Li$_{5}$Mn$_{2}$Tl$_{5}$Zn$_{3}$S$_{10}$ in I-4m2 by ML-r2SCAN and HSE06 -> static permittivity 24.4
amorphous As73Ta27 oxide by an ML model of a learned potential -> density 4.58 g/cm³
NbF$_{4}$ in I4/mmm by ML-DFT (r2SCAN) -> electronic permittivity 2.85
amorphous W87Si13 oxide by ML-r2SCAN+rVV10 (remark: a learned potential made the glass) -> Young's modulus 39.4 GPa
Al0.9375Ga0.0625As/InAs0.125P0.875 on Ge0.875Sn0.125(001) by ML-HSE06+SOC (remark: this method failed a lab check) -> electron barrier from the first layer into the second -0.39 eV
a-In$_{25.6}$Si$_{12}$O$_{62.4}$ by ML-DFT (r2SCAN) (remark: a learned potential made the glass) -> static dielectric constant 11.9
SrLaScZrO$_{6}$ in Pc by ML-DFT (r2SCAN) -> static permittivity 30.9
LaAsP in P2$_{1}$/c by ML-DFT (r2SCAN) -> mean electron mass 0.42 electron masses